Predictions of a model fitted to DFT for real and hypothetical materials:

Q: What does ML-DFT (r2SCAN) give for SiO2/HfO2 (amorphous, oxide dipole layer with Eu/Sc = 50/50, Eu + Sc dose: 10.9×10¹⁴ atoms/cm²) (remark: a learned potential made the glass; this method failed a lab check; the HfO2 is largely crystalline)?
A: The ΔVT is -0.275 V.

Q: What does ML-DFT (r2SCAN) give for the (101) surface of CaB2 (I41/amd)?
A: The work function Φ is 2.20 eV.